Estimates from a network trained on simulations for known or invented materials (not simulated directly)

ML-r2SCAN gives LaBi2O4Cl in P4/mmm, tetragonal a universal anisotropic index of 2.19.
ML-r2SCAN predicts that intermetallic SrLaPd10 in Pmmm, orthorhombic has a universal anisotropic index of 0.31.